A fitted model's guesses for real and hypothetical materials:

ML-DFT (r2SCAN) run on La₂GeAt₂ (Fm-3m), at 300 K finished: isotopically pure lattice thermal conductivity = 2.66 W m⁻¹ K⁻¹
ML-r2SCAN+rVV10 run on KMg₂PTe (C2/m), at 300 K finished: isotopically pure lattice thermal conductivity = 2.21 W m⁻¹ K⁻¹
ML-r2SCAN+rVV10 run on Cu₂CdIn₂S₅ (Cm), at 300 K finished: isotopically pure lattice thermal conductivity = 5.8 W m⁻¹ K⁻¹
ML-r2SCAN+U run on Mg₂Mn(SO₄)₂ (I-4), at 300 K finished: isotopically pure lattice thermal conductivity = 3.4 W m⁻¹ K⁻¹
ML-r2SCAN+rVV10 run on LiPb₂Cl₅ (R-3) finished: lattice contribution to the thermal conductivity at room temperature (directional average, single isotope per element, r2SCAN + BTE) = 0.64 W m⁻¹ K⁻¹
ML-DFT (r2SCAN) run on BaNb₃O₇N (P-1) finished: lattice contribution to the thermal conductivity at room temperature (directional average, single isotope per element, r2SCAN + BTE) = 2.32 W m⁻¹ K⁻¹
ML-DFT (r2SCAN) run on Pb2Sc4HfO12 (P-1) finished: lattice contribution to the thermal conductivity at room temperature (directional average, single isotope per element, r2SCAN + BTE) = 4.9 W m⁻¹ K⁻¹
ML-r2SCAN+U run on double perovskite Sm₂CoMnO₆, at 300 K finished: isotopically pure lattice thermal conductivity = 6.5 W m⁻¹ K⁻¹
ML-DFT (r2SCAN) run on RbNd2NbO6 (C2/m), at 300 K finished: isotopically pure lattice thermal conductivity = 4.2 W m⁻¹ K⁻¹
ML-DFT (r2SCAN) run on Ag₂MgGeTe₄ (Cmc2₁) finished: lattice contribution to the thermal conductivity at room temperature (directional average, single isotope per element, r2SCAN + BTE) = 0.88 W m⁻¹ K⁻¹
ML-DFT (r2SCAN) run on MnAl₂GeN₄ (Pmn2₁), temperature: 300 finished: lattice contribution to the thermal conductivity at room temperature (directional average, single isotope per element, r2SCAN + BTE) = 75 W m⁻¹ K⁻¹
ML-DFT (r2SCAN) run on orthorhombic yttrium indium oxide finished: lattice contribution to the thermal conductivity at room temperature (directional average, single isotope per element, r2SCAN + BTE) = 2.30 W m⁻¹ K⁻¹
ML-DFT (r2SCAN) run on CaBeTe₂ (I-42d) finished: lattice contribution to the thermal conductivity at room temperature (directional average, single isotope per element, r2SCAN + BTE) = 1.62 W m⁻¹ K⁻¹
ML-DFT (r2SCAN) run on Na₂HgO₂ (I4/mmm), at 300 K finished: isotopically pure lattice thermal conductivity = 6.2 W m⁻¹ K⁻¹
ML-DFT (r2SCAN) run on Ga₇AsSe₂₀ (P2₁) finished: lattice contribution to the thermal conductivity at room temperature (directional average, single isotope per element, r2SCAN + BTE) = 1.19 W m⁻¹ K⁻¹
ML-DFT (r2SCAN) run on K4Rb2SeS2O12 (Fddd), at 300 K finished: isotopically pure lattice thermal conductivity = 0.65 W m⁻¹ K⁻¹
ML-DFT (r2SCAN) run on Gd₂Ti₂O₅Se₂ (I4/mmm), at 300 K finished: isotopically pure lattice thermal conductivity = 5.4 W m⁻¹ K⁻¹
ML-DFT (r2SCAN) run on ZnAl₂S₄ (zinc thioaluminate) (I-4), at 300 K finished: isotopically pure lattice thermal conductivity = 13.9 W m⁻¹ K⁻¹
ML-DFT (r2SCAN) run on MgRh₂S₄ (P2₁/m) finished: lattice contribution to the thermal conductivity at room temperature (directional average, single isotope per element, r2SCAN + BTE) = 6.0 W m⁻¹ K⁻¹
ML-DFT (r2SCAN) run on Cs₃ZnInSn₃ (P2₁/m) finished: lattice contribution to the thermal conductivity at room temperature (directional average, single isotope per element, r2SCAN + BTE) = 0.301 W m⁻¹ K⁻¹
ML-r2SCAN+rVV10 run on Cs₂Ca₆Sn₅P₂S₂₀ (Pm), at 300 K finished: isotopically pure lattice thermal conductivity = 0.58 W m⁻¹ K⁻¹
ML-DFT (r2SCAN) run on BaLuCuSe₃ (Pnma), at 300 K finished: isotopically pure lattice thermal conductivity = 1.79 W m⁻¹ K⁻¹
ML-DFT (r2SCAN) run on LaWO₄Cl (Pnma), at 300 K finished: isotopically pure lattice thermal conductivity = 1.71 W m⁻¹ K⁻¹
ML-DFT (r2SCAN) run on Ba3Al2N4 (C2/c), at 300 K finished: isotopically pure lattice thermal conductivity = 2.57 W m⁻¹ K⁻¹
ML-DFT (r2SCAN) run on YAg₃OBr₄ (P4/nmm), temperature: 300 finished: lattice contribution to the thermal conductivity at room temperature (directional average, single isotope per element, r2SCAN + BTE) = 0.50 W m⁻¹ K⁻¹
ML-r2SCAN+U run on KAmV₂O₇ (P2/c), at 300 K finished: isotopically pure lattice thermal conductivity = 1.42 W m⁻¹ K⁻¹
ML-DFT (r2SCAN) run on Pb₂MgO₅ (Cmcm) finished: lattice contribution to the thermal conductivity at room temperature (directional average, single isotope per element, r2SCAN + BTE) = 5.1 W m⁻¹ K⁻¹
ML-r2SCAN+rVV10 run on InP₅ (Pmn2₁), at 300 K finished: isotopically pure lattice thermal conductivity = 2.39 W m⁻¹ K⁻¹
ML-r2SCAN+U run on CoVO₄ (I4₁md), at 300 K finished: isotopically pure lattice thermal conductivity = 11.6 W m⁻¹ K⁻¹
ML-r2SCAN+rVV10 run on GaSbS₄ (P2/m) finished: lattice contribution to the thermal conductivity at room temperature (directional average, single isotope per element, r2SCAN + BTE) = 6.9 W m⁻¹ K⁻¹
ML-DFT (r2SCAN) run on SiLa₃O₆ (R-3) finished: lattice contribution to the thermal conductivity at room temperature (directional average, single isotope per element, r2SCAN + BTE) = 3.10 W m⁻¹ K⁻¹
ML-DFT (r2SCAN) run on Ba₂La₂ZnSn₃O₁₂ (P1) finished: lattice contribution to the thermal conductivity at room temperature (directional average, single isotope per element, r2SCAN + BTE) = 2.86 W m⁻¹ K⁻¹